Machine-learning estimates, not calculations

formula	method	interfacial work of separation [J/m²]
α-Pt2Si(101)/cubic HoTl(111) interface	ML-r2SCAN+rVV10	2.99
rhombohedral BiFeO3(11-20)/perovskite NdRhO3(100) interface	ML-r2SCAN+rVV10	3.01